Surrogate-model predictions

Task: estimate the ML-HSE06 result for a Hf atom occupying a Si lattice site adjacent to a Sn atom occupying a Si lattice site in β-Si3N4 (remark: shallow levels aren't counted).
Answer: transition level above valence band (0/-2) 3.99 eV

Q: What does ML-predicted HSE06 give for the Co interstitial adjacent to the F interstitial in monoclinic HfO2 (remark: shallow levels aren't counted)?
A: The transition level above valence band (+1/0) is 3.04 eV.

Q: What does estimated HSE06 give for a Ta atom occupying an Al lattice site adjacent to the Na interstitial in alpha-Al2O3 (remark: shallow levels aren't counted)?
A: The transition level above valence band (+3/+2) is 4.2 eV.

Q: What does ML-estimated HSE06 give for a Li atom occupying a B lattice site adjacent to the vanadium interstitial in hexagonal BN (remark: shallow levels aren't counted)?
A: The transition level above valence band (0/-1) is 2.95 eV.

Q: What does ML-HSE06 give for interstitial Be next to interstitial Cu in α-quartz SiO2 (P3221) (remark: shallow levels aren't counted)?
A: The transition level above valence band (+1/-1) is 6.51 eV.

Task: estimate the estimated HSE06 result for a Zn vacancy adjacent to the N interstitial in ZnO (remark: shallow levels aren't counted).
Answer: transition level above valence band (0/-1) 1.65 eV

Q: What does ML-predicted HSE06 give for a F atom occupying an As lattice site adjacent to the Ni interstitial in GaAs (remark: shallow levels aren't counted)?
A: The transition level above valence band (+2/0) is 0.61 eV.

Task: estimate the estimated HSE06 result for a Cd atom occupying a Hf lattice site adjacent to an In atom occupying a Hf lattice site in hafnon (HfSiO4) (remark: shallow levels aren't counted).
Answer: transition level above valence band (0/-1) 0.61 eV

Task: estimate the estimated HSE06 result for a substitutional Bi impurity adjacent to the Mn interstitial in Si (remark: shallow levels aren't counted).
Answer: transition level above valence band (+2/+1) 0.63 eV

Task: estimate the estimated HSE06 result for an As atom occupying a N lattice site adjacent to a N interstitial in AlN (remark: shallow levels aren't counted).
Answer: transition level above valence band (-1/-3) 4.95 eV

Q: What does ML-HSE06 give for a Mg atom occupying a Sn lattice site adjacent to the Mn interstitial in rutile SnO2 (P42/mnm) (remark: shallow levels aren't counted)?
A: The transition level above valence band (+1/0) is 2.17 eV.

Task: estimate the surrogate HSE06 result for In on Ca's site next to a vacancy of F in CaF2 (Fm-3m) (remark: shallow levels aren't counted).
Answer: transition level above valence band (+1/0) 6.93 eV

Q: What does surrogate HSE06 give for an As atom occupying an O lattice site adjacent to a W atom occupying a Hf lattice site in monoclinic ordered Hf0.5Zr0.5O2 (Pc) (an ordered alloy) (remark: shallow levels aren't counted)?
A: The transition level above valence band (-2/-3) is 4.99 eV.

Q: What does ML-HSE06 give for a Be atom occupying a Zr lattice site adjacent to a Na atom occupying a Zr lattice site in monoclinic ZrO2 (P21/c) (remark: shallow levels aren't counted)?
A: The transition level above valence band (-3/-5) is 2.44 eV.

Task: estimate the ML-estimated HSE06 result for a Sr atom occupying a Sn lattice site adjacent to the vanadium interstitial in α-SnO (P4/nmm) (remark: shallow levels aren't counted).
Answer: transition level above valence band (+3/+2) 0.4 eV

Task: estimate the estimated HSE06 result for a Te atom occupying a N lattice site adjacent to the Be interstitial in sinoite (Si2N2O) (remark: shallow levels aren't counted).
Answer: transition level above valence band (+3/+1) 2.75 eV

Task: estimate the ML-estimated HSE06 result for a Fe atom occupying a Ga lattice site adjacent to a Si atom occupying a N lattice site in GaN (remark: shallow levels aren't counted).
Answer: transition level above valence band (+4/+3) 0.34 eV

Q: What does ML-predicted HSE06 give for a Zn atom occupying a Ti lattice site adjacent to a Ti vacancy in anatase (TiO2) (remark: shallow levels aren't counted)?
A: The transition level above valence band (-2/-6) is 2.08 eV.

Task: estimate the ML-HSE06 result for a Ge atom occupying a Be lattice site adjacent to a Hf atom occupying a Be lattice site in wurtzite BeO (P63mc) (remark: shallow levels aren't counted).
Answer: transition level above valence band (+2/+1) 6.14 eV

Q: What does ML-estimated HSE06 give for a Be atom occupying a La lattice site adjacent to a Si atom occupying a La lattice site in hexagonal La2O3 (remark: shallow levels aren't counted)?
A: The transition level above valence band (-3/-4) is 5.09 eV.

Q: What does ML-estimated HSE06 give for In on Ga's site next to Te on O's site in β-Ga2O3 (C2/m) (remark: shallow levels aren't counted)?
A: The transition level above valence band (+2/0) is 1.62 eV.

Task: estimate the ML-estimated HSE06 result for an Ag atom occupying a Ce lattice site adjacent to a Zn atom occupying a Ce lattice site in cubic CeO2 (remark: shallow levels aren't counted).
Answer: transition level above valence band (+1/0) 0.59 eV

Task: estimate the surrogate HSE06 result for an I atom occupying an As lattice site adjacent to a Re atom occupying an Al lattice site in AlAs (remark: shallow levels aren't counted).
Answer: transition level above valence band (0/-1) 2.08 eV

Q: What does estimated HSE06 give for a P atom occupying a Ga lattice site adjacent to a Sr atom occupying a Zn lattice site in monoclinic InGaZnO4 (P2/m) (an ordered alloy) (remark: shallow levels aren't counted)?
A: The transition level above valence band (+2/0) is 2.89 eV.